Machine-learning estimates, not calculations

Fm-3m Pt(110) on R-3m RbLuSe2(10-11) was studied in ML-predicted r²SCAN+rVV10 (remark: this method failed a lab check: work of separation), where its work of separation equals 1.33 J/m².
cubic Pt(111) on a cubic ThSe(100) substrate was studied in ML-predicted r²SCAN+rVV10, where its work of separation equals 3.83 J/m².
Pm-3m AuZn(110) on Immm CsO(011) was studied in ML-predicted r²SCAN+rVV10 (remark: this method failed a lab check: work of separation), where its work of separation equals 0.51 J/m².
Within ML-predicted r²SCAN+rVV10, cubic ScRh<sub>3</sub>(100) on a tetragonal Zr<sub>3</sub>Te(110) substrate is found to have a work of separation of 5.63 J/m².
Within ML-predicted r²SCAN+rVV10, P21/c MoO2(100) on P63/mmc MoSe2(0001) (remark: this method failed a lab check: work of separation) is found to have a work of separation of 0.53 J/m².
Within ML-predicted r²SCAN+rVV10, orthorhombic Pd<sub>3</sub>Te<sub>2</sub>(010) on a cubic LaZn(110) substrate is found to have a work of separation of 2.39 J/m².
trigonal La<sub>2</sub>O<sub>3</sub>(0001) on a hexagonal CaIn<sub>2</sub>P<sub>2</sub>(0001) substrate was studied in ML-predicted r²SCAN+rVV10, where its work of separation equals 0.88 J/m².
P63/mmc Lu(0001) on Fd-3m YRh2(110) was studied in ML-predicted r²SCAN+rVV10, where its work of separation equals 4.11 J/m².
Within ML-predicted r²SCAN+rVV10, hexagonal Nb<sub>3</sub>Se<sub>4</sub>(10-10) on a cubic KMgF<sub>3</sub>(110) substrate (remark: this method failed a lab check: work of separation) is found to have a work of separation of 0.71 J/m².
Within ML-predicted r²SCAN+rVV10, Pm-3m ScPd3(111) on P6/mmm ScB2(0001) is found to have a work of separation of 4.6 J/m².
Within ML-predicted r²SCAN+rVV10, Fm-3m TaC(100) on Cmcm Pd3S(110) is found to have a work of separation of 2.23 J/m².
Within ML-predicted r²SCAN+rVV10, tetragonal Hf<sub>2</sub>Ge(112) on an orthorhombic CrB<sub>4</sub>(001) substrate is found to have a work of separation of 4.53 J/m².
cubic Ta(100) on a monoclinic Ni<sub>3</sub>Sn<sub>4</sub>(100) substrate was studied in ML-predicted r²SCAN+rVV10, where its work of separation equals 4.11 J/m².
Within ML-predicted r²SCAN+rVV10, rhombohedral Ca<sub>2</sub>PI(10-14) on a cubic InAs(110) substrate is found to have a work of separation of 0.69 J/m².
Within ML-predicted r²SCAN+rVV10, I4/mmm In(001) on Fm-3m Ir(100) is found to have a work of separation of 3.72 J/m².
Pm-3m HoTl(100) on P63mc InN(11-20) was studied in ML-predicted r²SCAN+rVV10 (remark: this method failed a lab check: work of separation), where its work of separation equals 3.01 J/m².
cubic Ti<sub>3</sub>AlC(110) on a cubic Au(111) substrate was studied in ML-predicted r²SCAN+rVV10, where its work of separation equals 4.23 J/m².
P63/mmc MnAs(10-10) on C2/m NbSb2(20-1) was studied in ML-predicted r²SCAN+rVV10, where its work of separation equals 1.22 J/m².
cubic V<sub>3</sub>Si(100) on a cubic NbN(100) substrate was studied in ML-predicted r²SCAN+rVV10, where its work of separation equals 2.96 J/m².
cubic Pt(111) on a cubic V<sub>3</sub>Ge(100) substrate was studied in ML-predicted r²SCAN+rVV10, where its work of separation equals 4.99 J/m².
cubic Na(110) on an orthorhombic Rh<sub>2</sub>S<sub>3</sub>(010) substrate was studied in ML-predicted r²SCAN+rVV10 (remark: this method failed a lab check: work of separation), where its work of separation equals 1.6 J/m².
orthorhombic CrB(111) on an orthorhombic ZrTe<sub>5</sub>(010) substrate was studied in ML-predicted r²SCAN+rVV10, where its work of separation equals 0.74 J/m².
Within ML-predicted r²SCAN+rVV10, tetragonal Nb<sub>4</sub>O<sub>5</sub>(201) on a tetragonal Sn(101) substrate is found to have a work of separation of 1.37 J/m².
Within ML-predicted r²SCAN+rVV10, TiSi-terminated Ti<sub>5</sub>Si<sub>3</sub>(0001) with a Pt(001) overlayer (remark: this method has passed no lab check, and failed one on pairs that react) is found to have a work of separation of 5 J/m².